Rough figures, taken from calculations and perturbed at random.

Based on approximate HSE06 + spin-orbit coupling, the ΔEc (In0.1875Al0.8125N relative to GaN) for GaN/In0.1875Al0.8125N on GaN(10−10) is estimated at 0.1 eV.
Note on vacancy-assisted diffusion of substitutional Sn on W sites in bcc W (#229): vacancy–solute binding energy (positive values indicate attraction) with approximate r²SCAN is 0.9 eV.
Here the migration barrier within the (0 0 1) plane for interstitial Ge diffusion in wurtzite GaN (#186, q = +2) is given by approximate HSE as about 0.69 eV.
We consider Hf in the Au matrix (T = 850 K), for which the approximate r²SCAN grain boundary segregation energy for the lowest-energy site is -0.02 eV.
